Estimated by a model fitted to DFT

Cmcm YGe3(010) on a P6_3/mmc V2AlC(0001) substrate
functional: ML-estimated r2SCAN+rVV10
work of separation: 4.1 J/m²

I4/mmm Gd2BiO2(001) on P63/mcm Sc5Ge3(10-10)
functional: ML-estimated r2SCAN+rVV10
work of separation: 2.3 J/m²

P2_12_12 Pd7Se4(110) on a C2/c GdNbO4(110) substrate
functional: ML-estimated r2SCAN+rVV10
remark: this method failed a lab check: work of separation
work of separation: 1.1 J/m²

Pnna BiTaO4(010) on a R-3 CaPtF6(01-12) substrate
functional: ML-estimated r2SCAN+rVV10
work of separation: 0.3 J/m²

F-43m GaSb(110) on an I-42d CuGaS2(110) substrate
functional: ML-estimated r2SCAN+rVV10
work of separation: 0.5 J/m²

AgMg(110) on top of LaAlO3(11−20)
functional: ML-estimated r2SCAN+rVV10
remark: this method failed a lab check: a work of adhesion's change between two substrates
work of separation: 1.3 J/m²

Cmcm CaPtO3(110) on Cmc21 BaMgF4(010)
functional: ML-estimated r2SCAN+rVV10
work of separation: 0.9 J/m²

R-3m MoB2(10-11) on a Pm-3m RuAl(111) substrate
functional: ML-estimated r2SCAN+rVV10
work of separation: 5 J/m²

C2/m TaSb2(20-1) on Fm-3m Pb(110)
functional: ML-estimated r2SCAN+rVV10
work of separation: 1 J/m²

R-3m Y2C(10-14) on an Im-3m Li(110) substrate
functional: ML-estimated r2SCAN+rVV10
work of separation: 1.1 J/m²

Mg(0001) on top of BaO-ended BaZrO3(001)
functional: ML-estimated r2SCAN+rVV10
remark: this method failed a lab check: a work of adhesion's change between two substrates
work of separation: 0.6 J/m²

Fd-3m HfW2(110) on a Pm-3m RuAl(110) substrate
functional: ML-estimated r2SCAN+rVV10
work of separation: 4.9 J/m²

Pm-3m Pd3Sn(111) on a P-3m1 Ge2Sb2Te5(0001) substrate
functional: ML-estimated r2SCAN+rVV10
remark: this method failed a lab check: work of separation
work of separation: 1 J/m²

Fm-3m Au(111) on P212121 GeF2(101)
functional: ML-estimated r2SCAN+rVV10
remark: this method failed a lab check: work of separation
work of separation: 0.6 J/m²

Fd-3m LiGa(111) on a Pm-3m PdCu3(111) substrate
functional: ML-estimated r2SCAN+rVV10
work of separation: 2 J/m²

P4/mmm MnGa(001) on a P-4m2 CdZnTe2(001) [zincblende (100)] substrate
functional: ML-estimated r2SCAN+rVV10
remark: this method failed a lab check: work of separation
work of separation: 1.7 J/m²

Fd-3m LaMg2(111) on a Fd-3m ZrW2(111) substrate
functional: ML-estimated r2SCAN+rVV10
work of separation: 3.5 J/m²

P6_3/mmc Ho(0001) on a Pm-3m Ni3Si(111) substrate
functional: ML-estimated r2SCAN+rVV10
work of separation: 3.7 J/m²

Fd-3m Ti2C(111) on P63/mmc Lu(0001)
functional: ML-estimated r2SCAN+rVV10
work of separation: 3.8 J/m²

Pnma Co2Si(100) on Fm-3m CoSi2(110)
functional: ML-estimated r2SCAN+rVV10
work of separation: 4.4 J/m²

Pt(111) on HfSi(210) (FeB structure)
functional: ML-estimated r2SCAN+rVV10
remark: this method has passed no lab check, and failed one on pairs that react
work of separation: 4.8 J/m²

F-43m LiAlSi(110) on P-4m2 InGaP2(112) [zincblende (110)]
functional: ML-estimated r2SCAN+rVV10
work of separation: 2 J/m²

Cmcm ZrSi2(010) on a Pm-3m YbHg(110) substrate
functional: ML-estimated r2SCAN+rVV10
work of separation: 2.4 J/m²

TiAl(101) on top of YPO4(100)
functional: ML-estimated r2SCAN+rVV10
remark: this method failed a lab check: a work of adhesion's change between two substrates
work of separation: 1 J/m²

C2/m NbSb2(10-1) on a P4/mmm CoPt(100) substrate
functional: ML-estimated r2SCAN+rVV10
work of separation: 3 J/m²

Fm-3m Pt(110) on Pm-3m YMg(100)
functional: ML-estimated r2SCAN+rVV10
work of separation: 5.5 J/m²

I4/mmm Pt2Si(101) on a Pnma SrH2(100) substrate
functional: ML-estimated r2SCAN+rVV10
remark: this method failed a lab check: work of separation
work of separation: 2.1 J/m²

P-3m1 SiTe2(0001) on a Pm-3m PrHg(110) substrate
functional: ML-estimated r2SCAN+rVV10
work of separation: 1.7 J/m²

Pm-3m NbIr3(100) on a P6_3/mmc PtSb(10-10) substrate
functional: ML-estimated r2SCAN+rVV10
work of separation: 3.1 J/m²

Pm-3m YPd3(100) on Fm-3m NaF(100)
functional: ML-estimated r2SCAN+rVV10
remark: this method failed a lab check: work of separation
work of separation: 0.6 J/m²

P6_3/mmc Ti3Al(10-10) on an Im-3m Ta(110) substrate
functional: ML-estimated r2SCAN+rVV10
work of separation: 4.2 J/m²

Pm-3m MgPd(110) on a Fm-3m NaF(100) substrate
functional: ML-estimated r2SCAN+rVV10
remark: this method failed a lab check: work of separation
work of separation: 0.4 J/m²